PbWO4(101)/Cr(110) interface
functional: ML-r²SCAN+rVV10
remark: this method failed a lab check
work of separation: 1.17 J/m²

LiCl(110)/Sn(100) interface
functional: ML-r²SCAN+rVV10
remark: this method failed a lab check
work of separation: 0.30 J/m²

Ru(0001) on Sn-ended Zr2SnC(0001) (211 MAX structure)
functional: ML-r²SCAN+rVV10
remark: this method failed a lab check
work of separation: 3.65 J/m²

NiAl(110) on TiSi-ended Ti5Si3(10−11) (Mn5Si3 structure)
functional: ML-r²SCAN+rVV10
remark: this method failed a lab check
work of separation: 3.03 J/m²

C-terminated Ti3AlC(001)/Cu(111) interface
functional: ML-r²SCAN+rVV10
remark: this method failed a lab check
work of separation: 3.12 J/m²

VN(001)/CuZn(110) interface
functional: ML-r²SCAN+rVV10
remark: this method failed a lab check
work of separation: 1.51 J/m²

IrO2(110)/Zr(0001) interface
functional: ML-r²SCAN+rVV10
remark: this method failed a lab check
work of separation: 5.95 J/m²

BeAl2O4(101)/Cd(0001) interface
functional: ML-r²SCAN+rVV10
remark: this method failed a lab check
work of separation: 0.67 J/m²

NiGe(111)/Mo(110) interface
functional: ML-r²SCAN+rVV10
remark: this method failed a lab check
work of separation: 3.84 J/m²

HfN(001)/Rh(001) interface
functional: ML-r²SCAN+rVV10
remark: this method failed a lab check
work of separation: 4.54 J/m²

Rh(111) on TiAl-ended Ti3AlN(001) (antiperovskite structure)
functional: ML-r²SCAN+rVV10
remark: this method failed a lab check
work of separation: 5.10 J/m²

CeO2(111)/Sb(0001) interface
functional: ML-r²SCAN+rVV10
remark: this method failed a lab check
work of separation: 0.36 J/m²

CoAl(110) on Ta3N5(011) (pseudobrookite structure)
functional: ML-r²SCAN+rVV10
remark: this method failed a lab check
work of separation: 1.76 J/m²

corundum-type In2O3(11−20)/Bi(0001) interface
functional: ML-r²SCAN+rVV10
remark: this method failed a lab check
work of separation: 0.56 J/m²

Y2Si2O7(110)/Au(001) interface
functional: ML-r²SCAN+rVV10
remark: this method failed a lab check
work of separation: 0.77 J/m²

BaF2(110)/Cu(001) interface
functional: ML-r²SCAN+rVV10
remark: this method failed a lab check
work of separation: 0.42 J/m²

corundum-type Ga2O3(11−20)/Ru(0001) interface
functional: ML-r²SCAN+rVV10
remark: this method failed a lab check
work of separation: 2.04 J/m²

Sr2TiO4(001)/Pb(001) interface
functional: ML-r²SCAN+rVV10
remark: this method failed a lab check
work of separation: 0.50 J/m²

B-terminated ReB2(0001)/CuAu(101) interface
functional: ML-r²SCAN+rVV10
remark: this method failed a lab check
work of separation: 2.07 J/m²

ZrN(001)/Rh(001) interface
functional: ML-r²SCAN+rVV10
remark: this method failed a lab check
work of separation: 4.03 J/m²

ZrSiO4(100)/K(110) interface
functional: ML-r²SCAN+rVV10
remark: this method failed a lab check
work of separation: 0.58 J/m²

RuAl(110) on NiSi2(111) (fluorite structure)
functional: ML-r²SCAN+rVV10
remark: this method failed a lab check
work of separation: 3.46 J/m²

In(101) on MoB(112) (α-MoB structure)
functional: ML-r²SCAN+rVV10
remark: this method failed a lab check
work of separation: 2.06 J/m²

Pt3Sn(111) on TaB(101) (CrB structure)
functional: ML-r²SCAN+rVV10
remark: this method failed a lab check
work of separation: 3.83 J/m²